* Zr$_4$PtC$_2$ [Cmcm]: ML-r2SCAN meta-GGA bulk elastic modulus 180 GPa